Surrogate-model predictions

According to estimated r2SCAN meta-GGA, vacancy-mediated lithium diffusion on the silicon sublattice in 4H-silicon carbide (space group P6<sub>3</sub>mc) (-3 charge state) has a migration barrier of 3.34 eV.
According to ML-estimated r2SCAN meta-GGA, Pd<sub>i</sub> migration in θ-alumina (space group C2/m) (+1 charge state) has a migration barrier of 0.36 eV.
According to ML-predicted r2SCAN meta-GGA, La<sub>i</sub> migration in garnet YAG (space group Ia-3d) (+3 charge state) has a migration barrier of 1.53 eV.
According to surrogate r2SCAN meta-GGA, As<sub>i</sub> migration in β-silicon nitride (space group P6<sub>3</sub>/m) (+3 charge state) has a migration barrier of 0.27 eV.